Estimated by a model fitted to DFT

Hf₃Te₂(001)/potassium zinc fluoride (100) interface by surrogate r2SCAN+rVV10 (remark: this method failed a lab check: work of separation) → W_sep 0.4 J/m2
YRh₂(110)/boron subarsenide (101̄1) interface by surrogate r2SCAN+rVV10 (remark: this method failed a lab check: work of separation) → W_sep 4 J/m2
zirconium monosilicide (001)/hafnium disilicide (021) interface by surrogate r2SCAN+rVV10 → W_sep 2.6 J/m2
I4/mmm ZrH2(112) on Pm-3m CsPbCl3(110) by surrogate r2SCAN+rVV10 (remark: this method failed a lab check: work of separation) → W_sep 1 J/m2
P63/mcm Y5Ge3(10-10) on Pm-3m SrMg(100) by surrogate r2SCAN+rVV10 → W_sep 1.8 J/m2
R-3m MoB2(10-11) on R-3m HgIn(01-12) by surrogate r2SCAN+rVV10 → W_sep 2.3 J/m2
Fm-3m DyH2(111) on P63/mmc AuSn(0001) by surrogate r2SCAN+rVV10 → W_sep 2 J/m2
zinc antimonate (100)/tellurium dioxide (101) interface by surrogate r2SCAN+rVV10 → W_sep 0.9 J/m2
tantalum(100)/monoclinic zirconia(111̄) interface by surrogate r2SCAN+rVV10 (remark: this method failed a lab check: work of separation) → W_sep 2.5 J/m2
Ir₃Si(110)/BaMg₂As₂(0001) interface by surrogate r2SCAN+rVV10 (remark: this method failed a lab check: work of separation) → W_sep 2.8 J/m2
VNi₃(101)/osmium diantimonide (010) interface by surrogate r2SCAN+rVV10 (remark: this method failed a lab check: work of separation) → W_sep 3.1 J/m2
yttrium tetraboride (100)/diplatinum silicide (101) interface by surrogate r2SCAN+rVV10 → W_sep 3 J/m2